Estimates, from a fitted model

For each compound: ML-estimated S-wave velocity [km·s⁻¹]; ML-estimated formation enthalpy [eV/atom]; ML-estimated compression modulus [gigapascals]; ML-estimated thermal conductivity [W/(m K)]
Y6RuSi2 | 2.73, -0.61, 69, 1.75
Ni₂ZrMgBr₂ | 2.17, -0.97, 43.0, 3.05
LuPd₀.₉₉Co₀.₀₁Sb | 2.20, -1.13, 101, 3.09
ZrAsIr | 2.66, -1.04, 192, 5.4
Ni4Sb6.58Sn5.42 | 2.41, -0.23, 87, 28.9
GaGeTe3 | 1.64, -0.27, 35.1, 1.04
Dy₂Be₆Si₃Sn₃P₁₄ | 3.69, -0.49, 82, 4.60
Mg2BeSb2 | 2.37, -0.31, 45.9, 3.39
Fe3Se | 2.18, -0.09, 100, 3.66
Ba₀.₄₂Ni₄Sb₁₀.₁Sn₁.₉ | 2.39, -0.25, 79, 12.1
CdNi₂TiAs₂ | 2.52, -0.51, 117, 2.13
PrAl2Si2 | 3.20, -0.49, 80, 32.4
GeC | 5.3, 0.12, 198, 536
BP₂S | 3.79, -0.39, 43.3, 23.6
Ti₆Co₆Ho (Immm) | 2.89, -0.34, 147, 19.4
ZrPFe (P63/mmc) | 3.83, -1.10, 167, 8.8